Machine-learning estimates, not calculations

With estimated r2SCAN+rVV10, we obtain for α-W(100) with a LaSb(100) overlayer an ideal work of separation of 3.24 J m⁻².

Calculations on the SnO2(110)–Ca(001) interface with estimated r2SCAN+rVV10 (remark: this method failed a lab check: a work of adhesion's change between two substrates) yield an ideal work of separation of 3.08 J m⁻².

Calculations on Re(0001) with a PaN(111) overlayer with estimated r2SCAN+rVV10 yield an ideal work of separation of 4.81 J m⁻².

With estimated r2SCAN+rVV10, we obtain for Ni(100) with a Ni3Sn4(100) overlayer an ideal work of separation of 3.42 J m⁻².

Calculations on LaBi(100) with a Ti5Si4(001) overlayer with estimated r2SCAN+rVV10 yield an ideal work of separation of 1.7 J m⁻².

Calculations on the LaGaO3(100)–CuPd(110) interface with estimated r2SCAN+rVV10 (remark: this method failed a lab check: a work of adhesion's change between two substrates) yield an ideal work of separation of 1.45 J m⁻².

Calculations on Pm-3m NdZn(111) on P6/mmm TaB2(0001) with estimated r2SCAN+rVV10 yield an ideal work of separation of 3.91 J m⁻².

With estimated r2SCAN+rVV10, we obtain for Ag(100) with a ScAl3(100) overlayer an ideal work of separation of 2.62 J m⁻².